However they are worded, all statements below give machine-learned estimates of the named method's results, not calculations or measurements. Some random noise has been added.

According to surrogate DFT-r2SCAN, the bulk-to-interface segregation energy for the Zr5Pb3/Si(001) heterointerface hosting an interstitial tantalum atom (remark: an idealized interface) equals about -2.1 eV.
Here the segregation energy (minimum dopant energy over interface sites minus its energy within the semiconductor) for the Dy0.9Si0.1O1.55/SiGe(001) heterointerface hosting one tin atom in place of a host Si atom (remark: an idealized interface; a learned potential made the glass) is given by surrogate DFT-r2SCAN as -0.29 eV.
For substitutional sulfur at the Ru/Si(110) interface (remark: an idealized interface), the interfacial dopant segregation energy expected from surrogate DFT-r2SCAN is -2.0 eV.
Based on surrogate DFT-r2SCAN, the best-site segregation energy for an extra sodium atom between lattice sites at the interface of SiGe(110) with an overlayer of TiAl (remark: an idealized interface) is estimated at -1.5 eV.
Surrogate DFT-r2SCAN puts the segregation energy (minimum dopant energy over interface sites minus its energy within the semiconductor) for iron at an interstitial site at an interface site in the Zr2Si/Ge(001) stack (remark: an idealized interface) at about -3.1 eV.
